Estimates for ideal, clean interfaces

- cubic Co₂MnGa (100) grown on cubic Lu₂O₃ (110): estimated r2SCAN+rVV10 (remark: this method failed a lab check: work of separation) W_sep 1.71 J m-2
- cubic HfN (100) grown on rhombohedral SbI₃ (101̄1): estimated r2SCAN+rVV10 (remark: this method failed a lab check: work of separation) W_sep 1.24 J m-2
- rhombohedral PtCoO₂ (0001) grown on tetragonal BaCu₂O₂ (100): estimated r2SCAN+rVV10 (remark: this method failed a lab check: work of separation) W_sep 2.49 J m-2
- cubic PrCd (110) grown on orthorhombic NiGe (001): estimated r2SCAN+rVV10 W_sep 2.42 J m-2